Neural-network predictions for known or invented materials (not first-principles results)

| formula | symmetry | theory | compression modulus [GPa] |
|---|---|---|---|
| La2MgAg3Sn4 | P-4m2 | ML-r²SCAN | 68 |